Throughout this document, values are a machine-learned model's estimates of what the named functional would produce, not calculations or measurements. Some random noise has been added.

With exchange and correlation described by ML-estimated HSE06, the neutral-interstitial binding energy for the defect in diamond cubic Si (Fd-3m, cubic) made by adding the tungsten interstitial to a monovacancy with three In substituted in its first shell is about 1.9 eV.
The entry for an interstitial fluorine atom held at a single In2V defect in diamond cubic Si (Fd-3m) records the ML-estimated HSE06 incremental binding energy (separate cluster and interstitial minus the combined complex, all neutral) as 2.4 eV.
In the ML-estimated HSE06 description of a Ti–Ag defect pair (Ti(Ge)–Ag(i)) in diamond-cubic Ge, the pairing energy (neutral pair from neutral constituents, > 0 is attractive) is 1.73 eV.
The ML-estimated HSE06 value of the interstitial binding energy (relative to the existing neutral cluster and a distant neutral interstitial, positive if bound) for the complex formed when the Cr_i defect joins a monovacancy with four In substituted in its first shell in diamond cubic Si is 1.32 eV.
For a system consisting of the nitrogen interstitial neighboring the molybdenum interstitial in Si, the ML-estimated HSE06 binding energy (positive if they attract) (between neutral defects) is 1.8 eV.
Going by ML-estimated HSE06, the E_b for neutral defects (isolated defects minus complex) for Zr_Ge–Na_Si in zinc blende SiGe (long-range-ordered alloy) should be 2.59 eV.
With the ML-estimated HSE06 functional, the binding energy E$_{b}$ (neutral pair from neutral constituents, positive if bound) for a nearest-neighbor Zr$_\text{i}$–W$_\text{i}$ pair in Si works out to about 1.35 eV.
In this work, the incremental interstitial binding energy for a monovacancy with three Se substituted in its first shell in silicon-I after capturing oxygen at an interstitial site (remark: all defects neutral) at the ML-estimated HSE06 level is 1.38 eV.
Within the ML-estimated HSE06 approximation, the pair binding energy (energy released on pairing) for neutral defects for vanadium in an interstitial position complexed with substitutional nitrogen in elemental silicon-I takes the value about 2.1 eV.
Entry for the Co-B pair (CoGe–BGe) in zinc-blende Si$_{0.5}$Ge$_{0.5}$ (atomically ordered alloy): ML-estimated HSE06 binding energy E$_{b}$ (neutral pair from neutral constituents, positive if bound) = about 0.1 eV.
When the bromine–magnesium complex (BrGe–MgGe) in diamond-cubic germanium is treated with ML-estimated HSE06, the pairing energy (neutral pair from neutral constituents, energy cost of separating the pair) is 2.14 eV.
According to ML-estimated HSE06, the binding energy (positive means attraction) for neutral pair from neutral constituents for Be on Ge's site next to interstitial Hf in diamond-cubic Ge (Fd-3m) equals 1.9 eV.
We report the ML-estimated HSE06 E<sub>b</sub> (neutral defects, positive = bound) for a complex of interstitial Ru and a Nb-for-Ge substitution in zinc-blende Si<sub>0.5</sub>Ge<sub>0.5</sub> (an ordered alloy) as about 1.5 eV.
We consider the Ptᵢ–Br_Ge center in zinc-blende Si₀.₅Ge₀.₅ (atomically ordered alloy), for which the ML-estimated HSE06 binding energy (positive if they attract) (between neutral defects) is about 2.19 eV.
